Values estimated by a neural network for materials that may not exist (not calculations)

[ML-r2SCAN+rVV10] C12H24N6O6S4 (space group P-1): electron effective mass m* = 5.9 mₑ
[ML-r2SCAN+U] MoYO4 (space group I41/a): electron effective mass m* = 2.76 mₑ
[ML-HSE06+SOC] In0.6875Ga0.3125As/Al0.9375Ga0.0625As0.6875Sb0.3125 on AlAs0.6875Sb0.3125(001) (remark: this method failed a lab check): conduction-band edge of Al0.9375Ga0.0625As0.6875Sb0.3125 above that of In0.6875Ga0.3125As = 0.90 eV
[ML-r2SCAN] LaLiSeS (space group R3m): ε_∞ (r2SCAN) = 5.62
[ML-r2SCAN] Mg impurity in Pt at T = 550 K: grain boundary segregation free energy = 0.02 eV
[ML-DD-RSH-CAM] AlInAg2O4 (space group P-3m1), N on the O site (remark: further charges may be stable): (0/-) level relative to the valence band maximum = 1.47 eV
[ML-r2SCAN+rVV10 with HSE06 band edges] Sc2TeSe2 (space group Immm), Sb on the Se site (remark: further charges may be stable): (+/0) level relative to the valence band maximum = 0.22 eV
[ML-r2SCAN+rVV10 with HSE06 band edges] Zn (0001)/wolframite-structured ZnWO4 (010) interface: Schottky barrier to the conduction band = 0.51 eV